Surrogate-model predictions

Crystal, System, Method, Remark, Transition level above valence band (-2/-3) [eV]
monoclinic HfO2, single B atom replacing Hf adjacent to a single Zr atom replacing Hf, surrogate HSE06, shallow levels aren't counted, 5.46